# Values estimated by a neural network for real and hypothetical materials (not calculations)

Crystal & Symmetry & Method & Result \\
\hline
orthorhombic Y4CrOS6 & Pmn2_1 & ML-DFT-HSE06 & optical dielectric constant 6.42 \\
KNaHfTe3 & C2/c & ML-DFT-r2SCAN & ion-clamped dielectric constant (r²SCAN) 6.22 \\
Ba4Ta2O9 & P-6 & ML-DFT-r2SCAN & optical dielectric constant 3.68 \\
rhombohedral Mn3CrO8 & R-3m & ML-DFT-HSE06 & optical dielectric constant 6.36 \\
tetragonal FeMoO4Cl & P4/nmm & ML-r²SCAN+U and HSE06 & optical dielectric constant 3.80 \\
orthorhombic BaAlTiO4(OH) & P2_12_12_1 & ML-DFT-r2SCAN & optical dielectric constant 3.80 \\
trigonal BAl2F9 & P321 & ML-DFT-r2SCAN & ion-clamped dielectric constant (r²SCAN) 1.86 \\
cubic Sr4P6N12Se & I-43m & ML-DFT-r2SCAN & optical dielectric constant 3.91 \\
monoclinic Ag2CdSnTe4 & P2_1 & ML-DFT-r2SCAN & ion-clamped dielectric constant (r²SCAN) 10.9 \\
tetragonal MgZn4Cd2Cu28O35 & P4/mmm & ML-DFT-r2SCAN & optical dielectric constant 6.78 \\
rhombohedral Sr3B2S6 & R-3c & ML-DFT-r2SCAN & optical dielectric constant 4.17 \\
tetragonal CaZnO2 & P4/mmm & ML-DFT-r2SCAN & optical dielectric constant 4.50 \\